Please note that all values here are machine-learned estimates of the indicated method's results, not actual calculations or measurements. Some random noise has been added.

Note that the surrogate r2SCAN+rVV10 relaxed separation energy per unit area for Pd(111) in contact with rock salt-type BaO(001) across an interface containing S at a dose of 7.0e14 cm^-2 (remark: this method failed a lab check: a work of adhesion's change between two substrates) is 0.72 J/m2.
If surrogate HSE06 is used for Ca on the Ge sublattice next to Ru at an interstitial site in germanium, the resulting neutral-state binding energy is 1.85 eV.
Property: pairing energy (isolated neutral defects minus neutral pair, positive if bound); system: As at a site normally held by O as a nearest neighbour of the vanadium-on-Si substitution in orthorhombic Si2N2O; surrogate HSE06 value: 4.2 eV.
Property: relaxed separation energy per unit area; system: Ce(111) in contact with ZrC(001) (rock salt structure) across an interface containing an amount of N equivalent to 1.25 ML (remark: not checked against measurements); surrogate r2SCAN value: about 1.1 J/m2.
In surrogate HSE06, the interstitial-to-cluster binding energy associated with the Ta_i defect trapped by a vacancy with four Sb on neighbouring lattice sites in germanium (remark: all defects neutral) is about 2.03 eV.
For a cluster of one Zn and one C substituted next to a vacancy in germanium, the surrogate HSE06 vacancy-dopant cluster binding energy (amount by which the neutral cluster lies below all its isolated neutral parts) is 1.4 eV.
Result for Sr(001) on Ti-ended Mn5Si3-type Ti5Si3(0001) with a sheet density of 8.4e14 Cl atoms per cm² where the two meet (remark: not checked against measurements), surrogate r2SCAN level, relaxed separation work: 0.7 J/m².
For the segregation energy (minimum dopant energy over interface sites minus its energy within the semiconductor) for one Zn atom in an interstitial position located at the Ge(001)/La3Sn7 (relaxed from COD 1563210) boundary (remark: an idealized interface), the surrogate r2SCAN value is about -1.8 eV.
Estimated work of separation (relaxed, with the impurity staying on whichever surface gives the lower energy) for a film of Sb(0001) on NiSi(011) (MnP structure) with 5.0 atoms of F per square nanometre at the interface (remark: not checked against measurements) (surrogate r2SCAN): about 0.1 J/m².
For Ge (Fd-3m) containing an interstitial Mo atom attached to a vacancy with one Te on neighbouring lattice sites, surrogate HSE06 gives the neutral-interstitial binding energy as about 2.6 eV.
Estimated incremental binding energy (separate cluster and interstitial minus the combined complex, all neutral) for germanium containing Cu at an interstitial site attached to a vacant site bordered by one Be in substitutional positions (surrogate HSE06): 3.5 eV.
With surrogate r2SCAN+rVV10, the impurity-modified work of separation for Pd(111) in contact with spinel-type MgAl2O4(001) across an interface containing 10.7 F atoms per square nanometre (remark: this method failed a lab check: a work of adhesion's change between two substrates) is 1.1 J/m².
We report the surrogate r2SCAN segregation energy for a single Te atom replacing Ge at the Ge(001) face beneath a layer of Ti3Cu4 (relaxed from COD 1525233) (remark: an idealized interface) as about -2.4 eV.
Method: surrogate r2SCAN; property: bulk-to-interface transfer energy (dopant energy at the best interface site minus that in the semiconductor); structure: Ru at an interstitial site placed at the SrSi-on-Ge(001) interface (remark: an idealized interface); value: -1.7 eV.
For a system consisting of the interface between TiAl(101) and La2SiO5(-101) (X1 oxyorthosilicate structure) containing C impurities at 9.7e14 cm⁻² (remark: not checked against measurements), the surrogate r2SCAN work of separation after relaxation is about 0.7 J/m2.
Next is an extra N atom between lattice sites at the interface of SiGe(110) with an overlayer of Tm (remark: an idealized interface), where surrogate r2SCAN puts the segregation energy at -3.0 eV.
Note on a complex of Zr substituting for B and a vacant B site at nearest-neighbour separation in cubic BN: pair stabilization energy (energy saved by combining two neutral defects into a neutral complex) with surrogate HSE06 is 6.1 eV.
